Estimated by a model fitted to DFT

{"formula": "R-3c Ni3C(11-23) on Fm-3m Ir(111)", "xc": "ML-predicted r²SCAN+rVV10", "work of separation (WoS) [J/m^2]": 4.76}
{"formula": "yttrium orthoferrite (110) covered by iridium(111)", "xc": "ML-predicted r²SCAN+rVV10", "remark": "this method failed a lab check: work of separation", "work of separation (WoS) [J/m^2]": 1.81}
{"formula": "indium nitride (10-10) covered by Ti₃AlC(111)", "xc": "ML-predicted r²SCAN+rVV10", "remark": "this method failed a lab check: work of separation", "work of separation (WoS) [J/m^2]": 3.77}
{"formula": "yttrium platinum antimonide (100) covered by barium selenide (100)", "xc": "ML-predicted r²SCAN+rVV10", "work of separation (WoS) [J/m^2]": 1.19}
{"formula": "Ba₂ZrO₄(001) covered by iron(110)", "xc": "ML-predicted r²SCAN+rVV10", "remark": "this method failed a lab check: work of separation", "work of separation (WoS) [J/m^2]": 0.57}
{"formula": "beryllium telluride (111)A covered by Sc₅Si₃(0001)", "xc": "ML-predicted r²SCAN+rVV10", "remark": "this method failed a lab check: work of separation", "work of separation (WoS) [J/m^2]": 2.28}
{"formula": "lanthanum fluorosulfide (101) covered by potassium zinc fluoride (100)", "xc": "ML-predicted r²SCAN+rVV10", "work of separation (WoS) [J/m^2]": 1.08}
{"formula": "titanium aluminide (110) covered by CoGa₃(100)", "xc": "ML-predicted r²SCAN+rVV10", "work of separation (WoS) [J/m^2]": 3.18}
{"formula": "Pm-3m HfRu(110) on Fm-3m Pt(110)", "xc": "ML-predicted r²SCAN+rVV10", "work of separation (WoS) [J/m^2]": 5.16}
{"formula": "silver indium selenide (101) covered by RbHoO₂(0001)", "xc": "ML-predicted r²SCAN+rVV10", "work of separation (WoS) [J/m^2]": 0.39}
{"formula": "terbium(0001) covered by titanium diselenide (0001)", "xc": "ML-predicted r²SCAN+rVV10", "work of separation (WoS) [J/m^2]": 2.57}
{"formula": "dimolybdenum nitride (101) covered by IrGe(001)", "xc": "ML-predicted r²SCAN+rVV10", "work of separation (WoS) [J/m^2]": 4.28}
{"formula": "SrAs(10-10) covered by neodymium monosulfide (100)", "xc": "ML-predicted r²SCAN+rVV10", "remark": "this method failed a lab check: work of separation", "work of separation (WoS) [J/m^2]": 0.92}
{"formula": "interface between chromium(110) and zinc aluminate (001)", "xc": "ML-predicted r²SCAN+rVV10", "remark": "this method failed a lab check: a work of adhesion's change between two substrates", "interfacial cleavage energy [J/m^2]": 1.58}
{"formula": "silver oxide (110) covered by hexagonal cadmium sulfide (11-20)", "xc": "ML-predicted r²SCAN+rVV10", "work of separation (WoS) [J/m^2]": 1.05}
{"formula": "Fm-3m ScSb(100) on P63mc KSnAs(10-10)", "xc": "ML-predicted r²SCAN+rVV10", "remark": "this method failed a lab check: work of separation", "work of separation (WoS) [J/m^2]": 0.65}
{"formula": "VFeSb(100) covered by SrNbO₃(010)", "xc": "ML-predicted r²SCAN+rVV10", "remark": "this method failed a lab check: work of separation", "work of separation (WoS) [J/m^2]": 2.34}
{"formula": "vanadium(100) covered by yttrium diboride (11-20)", "xc": "ML-predicted r²SCAN+rVV10", "work of separation (WoS) [J/m^2]": 3.43}
{"formula": "interface between hafnium(0001) and osmium dioxide (101)", "xc": "ML-predicted r²SCAN+rVV10", "remark": "this method has passed no lab check, and failed one on pairs that react", "interfacial cleavage energy [J/m^2]": 5.51}
{"formula": "magnesium(0001) covered by nickel nitride (0001)", "xc": "ML-predicted r²SCAN+rVV10", "work of separation (WoS) [J/m^2]": 2.96}
{"formula": "triiron silicide (100) covered by Ta₃B₂(100)", "xc": "ML-predicted r²SCAN+rVV10", "work of separation (WoS) [J/m^2]": 5.81}
{"formula": "barium oxide (100) covered by potassium chloride (100)", "xc": "ML-predicted r²SCAN+rVV10", "work of separation (WoS) [J/m^2]": 0.26}
{"formula": "disilicon dinitride oxide (110) covered by TmTl(110)", "xc": "ML-predicted r²SCAN+rVV10", "remark": "this method failed a lab check: work of separation", "work of separation (WoS) [J/m^2]": 2.24}
{"formula": "yttrium monosilicide (111) covered by PdCu₃(100)", "xc": "ML-predicted r²SCAN+rVV10", "work of separation (WoS) [J/m^2]": 2.87}